Task: estimate the ML-r²SCAN+rVV10 result for iron(110) deposited on lithium fluoride (001) (rock salt structure) (remark: this method failed a lab check).
Answer: work of separation 0.40 J/m²

Task: estimate the ML-r²SCAN+rVV10 result for thallium(0001) deposited on molybdenum dioxide (100) (tugarinovite structure) (remark: this method failed a lab check).
Answer: work of separation 0.79 J/m²

Task: estimate the ML-r²SCAN+rVV10 result for copper(001) deposited on gallium oxide (100) (β-gallia structure) (remark: this method failed a lab check).
Answer: work of separation 0.88 J/m²

Q: What does ML-r²SCAN+rVV10 give for barium(110) deposited on molybdenum disilicide (001) (molybdenum disilicide structure) (remark: this method failed a lab check)?
A: The work of separation is 2.09 J/m².

Q: What does ML-r²SCAN+rVV10 give for CuZn(110) deposited on vanadium monoboride (101) (CrB structure) (remark: this method failed a lab check)?
A: The work of separation is 3.31 J/m².

Q: What does ML-r²SCAN+rVV10 give for cobalt aluminide (110) deposited on BaO-terminated barium zirconate (001) (cubic perovskite structure) (remark: this method failed a lab check)?
A: The work of separation is 0.85 J/m².

Task: estimate the ML-r²SCAN+rVV10 result for copper(001) deposited on magnesium fluoride (100) (rutile structure) (remark: this method failed a lab check).
Answer: work of separation 0.38 J/m²

Q: What does ML-r²SCAN+rVV10 give for sodium(110) deposited on lead fluoride (110) (fluorite structure) (remark: this method failed a lab check)?
A: The work of separation is 0.76 J/m².

Q: What does ML-r²SCAN+rVV10 give for Cu(001) on SrMoO4(001) (scheelite structure) (remark: this method failed a lab check)?
A: The work of separation is 0.70 J/m².

Q: What does ML-r²SCAN+rVV10 give for molybdenum(110) deposited on calcium stannate (001) (orthorhombic perovskite structure) (remark: this method failed a lab check)?
A: The work of separation is 3.22 J/m².

Q: What does ML-r²SCAN+rVV10 give for cobalt aluminide (110) deposited on lanthanum indate (001) (orthorhombic perovskite structure) (remark: this method failed a lab check)?
A: The work of separation is 2.07 J/m².

Q: What does ML-r²SCAN+rVV10 give for barium(110) deposited on Sr-terminated strontium hafnate (010) (orthorhombic perovskite structure) (remark: this method failed a lab check)?
A: The work of separation is 0.88 J/m².

Task: estimate the ML-r²SCAN+rVV10 result for bismuth(0001) deposited on molybdenum mononitride (10−11) (δ-MoN structure) (remark: this method failed a lab check).
Answer: work of separation 1.29 J/m²

Q: What does ML-r²SCAN+rVV10 give for magnesium(0001) deposited on Ti-terminated calcium titanate (010) (orthorhombic perovskite structure) (remark: this method failed a lab check)?
A: The work of separation is 1.18 J/m².

Task: estimate the ML-r²SCAN+rVV10 result for Ni(111) on ZrC(110) (rock salt structure) (remark: this method failed a lab check).
Answer: work of separation 4.32 J/m²

Q: What does ML-r²SCAN+rVV10 give for lithium(110) deposited on silicon nitride (0001) (β-silicon nitride structure) (remark: this method failed a lab check)?
A: The work of separation is 2.11 J/m².

Q: What does ML-r²SCAN+rVV10 give for hafnium(0001) deposited on potassium bromide (001) (rock salt structure) (remark: this method failed a lab check)?
A: The work of separation is 0.45 J/m².

Q: What does ML-r²SCAN+rVV10 give for thallium(0001) deposited on lithium fluoride (110) (rock salt structure) (remark: this method failed a lab check)?
A: The work of separation is 0.33 J/m².

Q: What does ML-r²SCAN+rVV10 give for Al(111) on ZrC(110) (rock salt structure) (remark: this method failed a lab check)?
A: The work of separation is 3.67 J/m².

Task: estimate the ML-r²SCAN+rVV10 result for TiN(001) on Al-ended Nb2AlC(0001) (211 MAX structure) (remark: this method failed a lab check).
Answer: work of separation 1.79 J/m²

Q: What does ML-r²SCAN+rVV10 give for CuAu(101) on Al-ended Ti3AlC2(0001) (312 MAX structure) (remark: this method failed a lab check)?
A: The work of separation is 2.99 J/m².

Q: What does ML-r²SCAN+rVV10 give for Cu(111) on Ni2Si(101) (Co2Si structure) (remark: this method failed a lab check)?
A: The work of separation is 3.46 J/m².

Q: What does ML-r²SCAN+rVV10 give for titanium nitride (001) deposited on platinum silicide (011) (MnP structure) (remark: this method failed a lab check)?
A: The work of separation is 1.62 J/m².

Q: What does ML-r²SCAN+rVV10 give for AgMg(110) deposited on tantalum nitride (11−20) (ε-TaN structure) (remark: this method failed a lab check)?
A: The work of separation is 1.57 J/m².